{"compound": "RhIrNi5Al", "space_group": "P2_1/m", "method": "ML-r²SCAN", "interband ε2 (2 eV)": 25.3}
{"compound": "Ag15Cu5Ti4La2", "space_group": "I4/mcm", "method": "ML-r²SCAN", "highest plasma frequency [eV]": 2.89}
{"compound": "NbAg3Te2S2", "space_group": "Cmm2", "method": "ML-r2SCAN+rVV10 and r2SCAN", "highest polar longitudinal frequency [cm-1]": 397}
{"compound": "Ti3NbRh6W2", "space_group": "P-6m2", "method": "ML-r²SCAN", "absorption of a small sphere in water (400 to 700 nm) [μm²/μm³]": 8.46}
{"compound": "C12H20OS4", "space_group": "P4/n", "system": "at 300 K", "method": "ML-r2SCAN+rVV10", "frequency below which heat is carried (90%) [cm-1]": 114}
{"compound": "Rh2CoCaC", "space_group": "P4/mmm", "method": "ML-r²SCAN", "reflectance (450 nm) [%]": 51.7}
{"compound": "In3CrSe8", "space_group": "P-1", "method": "ML-r2SCAN+rVV10", "highest phonon frequency [cm-1]": 279}
{"compound": "Nb2Rb3AsSe11", "space_group": "Cc", "method": "ML-r2SCAN+rVV10", "density [g/cm³]": 4.64}